Properties predicted by machine learning for real and hypothetical materials.

Formula	Symmetry	Functional	B_0 [GPa]
FeNiPd4Be6	P4/mmm, #123	ML-r2SCAN	184
SrAu2Sb2	P2_1/m, #11	ML-r2SCAN	68
double perovskite Sr2ZnWO6	P2_1/c, #14	ML-r2SCAN	148
Sc2O2Se	P-3m1	ML-r²SCAN+rVV10	142
La3CoSi3	P-1, #2	ML-r2SCAN	65
BaCo2Si2O7	C2/c	ML-r²SCAN+rVV10	81
La4InGa3	R-3m	ML-r2SCAN	53
Sr3Cd8Te2S9	Im-3m, #229	ML-r²SCAN+rVV10	63
BaLu2Se4	Pnma	ML-r2SCAN	57
RbMoP3	Pm-3m, #221	ML-r2SCAN	83
CaY2Zn2Sn4	R3, #146	ML-r2SCAN	58
Y3P	Cmcm	ML-r2SCAN	59
LaN3Si2	Cccm, #66	ML-r²SCAN+rVV10	166
RaZnOS	P6_3mc, #186	ML-r2SCAN	59
In5AsP4	I-4, #82	ML-r²SCAN+rVV10	68
HoErZr2Ge2	I4mm	ML-LDA	98